1. YCu2/CdS (10-10) interface: ML-r2SCAN interface energy -1.6 J m⁻²
2. La2MgSnO6 in P21/c: ML-r²SCAN+rVV10 effective hole mass 2.5 m₀
3. GeSiO4 in P-421m, Si and Ge on each other's sites, charge: 0: ML-r2SCAN antisite pair formation energy (nearby sites) -0.2 eV
4. La2Ir2Al in Immm: ML-r2SCAN plasma energy ħω_p 3.7 eV
5. SnTiSe3 in R-3: ML-r²SCAN+rVV10 effective hole mass 0.3 m₀
6. Ni4CdPbGe2O8 in P2/c: ML-r2SCAN modulus of rigidity 40 GPa
7. Zr0.8Ta0.2O2.1/Ge heterojunction: ML-r²SCAN with hybrid band edges (remark: a learned potential made the glass; this method failed a lab check) electron barrier from Ge into Zr0.8Ta0.2O2.1 2.0 eV
8. C10H17N3O5 in P-1, O-site vacancy (VO): ML-r²SCAN with HSE06 band edges (remark: further charges may be stable) donor level (+/0) above E_v 1.1 eV
9. S36As31Se26Sb7 glass: ML-r2SCAN (remark: a learned potential made the glass) static dielectric constant 11
10. SiO2–K2O–GeO2 glass (72.6 mol% SiO2, 11.7 mol% K2O, 15.6 mol% GeO2): ML-r²SCAN+rVV10 (remark: a learned potential made the glass) tensile modulus 46 GPa
11. In3Ir5S12 in Imma: ML-r2SCAN high-frequency dielectric constant ε_∞ (r2SCAN) 11
12. (10-1) FeSn2F6 surface in P21/c: ML-r²SCAN+U E_surf 0.2 J m⁻²
13. Sr6Ca5ZrRh3O22 in P21: ML-HSE06 with spin-orbit coupling where it matters, over all directions conduction-band effective mass 8 m₀
14. Ca2Nb2O7 in C2/m: ML-GW (G₀W₀@HSE06) predicted E_g 7.1 eV
15. ZrFe4Zn2Ga in R3m: ML-r2SCAN E_form -0.1 eV/atom
16. KTaO3/Bi0.5La0.5LuO3 heterojunction on SrTiO3(001): an ML model of a dielectric-dependent hybrid+SOC (remark: this method failed a lab check) hole barrier from KTaO3 into La0.5Bi0.5LuO3 -1.4 eV
17. 1L-α-In2Se3 (tetrahedral In down)/Zn (10-10): ML-r²SCAN+rVV10 with HSE06 band edges (remark: this method failed a lab check) electron Schottky barrier 0.2 eV
18. Pnma GeSe (100)/P21/m ZrSe3 (001) interface: ML-r²SCAN+rVV10 (remark: this method failed a lab check) work of separation per unit area 0.3 J m⁻²
19. NaAuCl4 in C2/c: ML-r²SCAN+D4 (remark: without LO-TO splitting) ω_max(Γ) 349 cm-1
20. SrAs2Te2F4 in I4/mmm: ML-r2SCAN effective hole mass 0.24 m₀
21. Ho2N3 in Cmcm: ML-PBEsol electron-phonon resistivity at 300 K 49 micro-ohm cm
22. InMoPdF11 in I4/m: ML-r²SCAN+U conduction-band effective mass 21 m₀
23. SnP2O7 in Pa-3, neutral O-site vacancy (VO), O-rich conditions: ML-r2SCAN defect formation enthalpy ΔH_f 4.4 eV
24. Li5CuO2S in P4/mmm: ML-r2SCAN optical dielectric constant 3.8
25. Ge2OCl2 in Cmc21: ML-r2SCAN effective hole mass 1.4 m₀
26. La2(TeO3)3 in Pnma: ML-r2SCAN conduction-band effective mass 2.0 m₀
27. Ga0.6875In0.3125Sb/In0.5625Ga0.4375As0.625Sb0.375 heterojunction on GaSb(001): ML-HSE06+SOC (remark: this method failed a lab check) hole barrier from In0.3125Ga0.6875Sb into In0.5625Ga0.4375As0.625Sb0.375 0.4 eV
28. IrCrTeO6 in P42nm: ML-r²SCAN+rVV10 modulus of rigidity 103 GPa
29. Te2Se2O3 in P212121: ML-r²SCAN+rVV10 effective hole mass 1.7 m₀
30. GaF4 in P42/mnm: ML-r²SCAN+U+rVV10 (remark: without LO-TO splitting) ω_max(Γ) 742 cm-1
31. La6CuBa2 in P-62m: ML-r2SCAN plasma energy ħω_p 1.8 eV
32. TeO2–ZnO glass (52 mol% TeO2, 48 mol% ZnO): ML-r²SCAN+rVV10 (remark: a learned potential made the glass) density 5.5 g cm⁻³